These calculated values have been blurred a little, so none is exact

Crystal & Space group & System & Theory & Remark & Result \\
\hline
baddeleyite-type hafnium oxide & - & substitutional nitrogen on the oxygen site complexed with copper in an interstitial position ($\mathrm{N_{O}}$–$\mathrm{Cu_{i}}$) & approximate HSE06 & - & E$_{bind}$ for $\mathrm{N_{O}}$[2+] + $\mathrm{Cu_{i}}$[2+] -> ($\mathrm{N_{O}}$-$\mathrm{Cu_{i}}$)[4+] (positive = bound) -1.06 eV \\
beta-gallium oxide & C2/m & substitutional beryllium on the gallium site complexed with substitutional tin on the gallium site (BeGa–SnGa) & approximate HSE06 & - & E$_{bind}$ for Fermi level at the host's own trapped hole's level (positive = bound) -0.23 eV \\
alpha-quartz silica & - & substitutional boron on the silicon site complexed with hydrogen in an interstitial position ($\mathrm{B_{Si}}$–$\mathrm{H_{i}}$) & approximate HSE06 & - & E$_{bind}$ for neutral pair from neutral constituents (positive = bound) 6.28 eV \\
4H-SiC & P63mc & P on Si's site next to interstitial N & approximate HSE06 & N_i can rearrange into a lower defect & E$_{bind}$ for $\mathrm{P_{Si}}$[+] + $\mathrm{N_{i}}$[+] -> ($\mathrm{P_{Si}}$-$\mathrm{N_{i}}$)[2+] (positive = bound) 0 eV \\
corundum (alumina) & - & substitutional nitrogen on the oxygen site complexed with copper in an interstitial position ($\mathrm{N_{O}}$–$\mathrm{Cu_{i}}$) & approximate HSE06 & - & E$_{bind}$ for $\mathrm{N_{O}}$[0] + $\mathrm{Cu_{i}}$[+] -> ($\mathrm{N_{O}}$-$\mathrm{Cu_{i}}$)[+] (positive = bound) 2.01 eV \\
gallium nitride & - & substitutional beryllium on the gallium site complexed with substitutional calcium on the gallium site (BeGa–CaGa) & approximate HSE06 & the host may rearrange around Be_Ga–Ca_Ga(+1) & E$_{bind}$ for Fermi energy at the valence band edge (positive = bound) 1.26 eV \\